Estimates for ideal, clean interfaces

compound  method  remark  result
P42/mnm MoO2(101) on Pbam Bi2Al4O9(010)  estimated r²SCAN+rVV10  this method failed a lab check: work of separation  work of separation per unit area 0.77 J/m²
cubic Na₂O(111) covered by cubic ZnSe(111)B  estimated r²SCAN+rVV10  -  work of separation per unit area 1.18 J/m²
P63/mmc Zr3Al3C5(0001) on Pmmn Cu3Al(100)  estimated r²SCAN+rVV10  -  work of separation per unit area 2.53 J/m²
tetragonal Bi₂OS₂(001) covered by tetragonal Mg₂NF(001)  estimated r²SCAN+rVV10  -  work of separation per unit area 0.77 J/m²
Pnma Ni2Si(001) on Fd-3m NdMg2(110)  estimated r²SCAN+rVV10  -  work of separation per unit area 3.34 J/m²
P21/m TiS3(001) on P42/mnm RuIn3(101)  estimated r²SCAN+rVV10  -  work of separation per unit area 0.96 J/m²
P63/mmc PdTe(10-11) on Pnma IrSi(101)  estimated r²SCAN+rVV10  -  work of separation per unit area 2.04 J/m²
orthorhombic TiB(101) covered by tetragonal TaMoN(001)  estimated r²SCAN+rVV10  -  work of separation per unit area 2.91 J/m²
rhombohedral Sb(0001) covered by rhombohedral PdCoO₂(011̄5)  estimated r²SCAN+rVV10  -  work of separation per unit area 1.77 J/m²
R-3c Ga2O3(10-11) on Fm-3m RbBr(100)  estimated r²SCAN+rVV10  -  work of separation per unit area 0.45 J/m²
CuAu(101) on SrMoO4(112) (scheelite structure)  estimated r²SCAN+rVV10  this method failed a lab check: a work of adhesion's change between two substrates  interface separation energy 0.68 J/m²
cubic Ag(110) covered by orthorhombic CrB₄(100)  estimated r²SCAN+rVV10  -  work of separation per unit area 2.61 J/m²
cubic InP(111)B covered by rhombohedral Pt₃Te₄(0001)  estimated r²SCAN+rVV10  this method failed a lab check: work of separation  work of separation per unit area 0.49 J/m²
cubic Yb(100) covered by cubic CoSi₂(110)  estimated r²SCAN+rVV10  -  work of separation per unit area 2.78 J/m²
cubic Sc₂O₃(100) covered by tetragonal CoPt(001)  estimated r²SCAN+rVV10  this method failed a lab check: work of separation  work of separation per unit area 1.4 J/m²
cubic MgTe₂(100) covered by tetragonal Mo₅Si₃(110)  estimated r²SCAN+rVV10  this method failed a lab check: work of separation  work of separation per unit area 2.11 J/m²
Im-3m Na(110) on Pnma YF3(010)  estimated r²SCAN+rVV10  this method failed a lab check: work of separation  work of separation per unit area 0.42 J/m²
orthorhombic Ni₂Si(101) covered by hexagonal WN(101̄2)  estimated r²SCAN+rVV10  -  work of separation per unit area 4.49 J/m²
P2/c ZnWO4(010) on Fm-3m NaH(100)  estimated r²SCAN+rVV10  -  work of separation per unit area 0.82 J/m²
Ni(001)/Sr-ended SrMoO₃(001)  estimated r²SCAN+rVV10  this method has passed no lab check, and failed one on pairs that react  interface separation energy 1.47 J/m²
tetragonal IrO₂(100) covered by hexagonal C(0001)  estimated r²SCAN+rVV10  -  work of separation per unit area 0.44 J/m²
cubic CdO(100) covered by cubic Fe₃Si(111)  estimated r²SCAN+rVV10  this method failed a lab check: work of separation  work of separation per unit area 2.64 J/m²
cubic NiMnSb(111) covered by trigonal SiTe₂(011̄1)  estimated r²SCAN+rVV10  -  work of separation per unit area 1.94 J/m²
hexagonal Zr₂InN(0001) covered by hexagonal TiB₂(101̄1)  estimated r²SCAN+rVV10  -  work of separation per unit area 4.53 J/m²
Pm-3n Nb3Pt(111) on P-3m1 SrZn2P2(0001)  estimated r²SCAN+rVV10  this method failed a lab check: work of separation  work of separation per unit area 3.02 J/m²
tetragonal Zr₂Si(211) covered by hexagonal Ta₂AlC(0001)  estimated r²SCAN+rVV10  -  work of separation per unit area 4.54 J/m²
W(100) (Im3̄m) covered by hexagonal Hf₃Al₃C₅(0001)  estimated r²SCAN+rVV10  -  work of separation per unit area 4.07 J/m²
orthorhombic Pd₃B(010) covered by hexagonal Pr(0001)  estimated r²SCAN+rVV10  -  work of separation per unit area 3.28 J/m²
La(001)/Ni₂B(112)  estimated r²SCAN+rVV10  this method has passed no lab check, and failed one on pairs that react  interface separation energy 3.76 J/m²
I4/mcm W5Si3(101) on Pm-3m PrCd(111)  estimated r²SCAN+rVV10  -  work of separation per unit area 3.08 J/m²
tetragonal V₅Si₃(101) covered by rhombohedral Bi(0001)  estimated r²SCAN+rVV10  -  work of separation per unit area 1.76 J/m²
cubic LiF(100) covered by tetragonal TiAl₃(001)  estimated r²SCAN+rVV10  this method failed a lab check: work of separation  work of separation per unit area 0.69 J/m²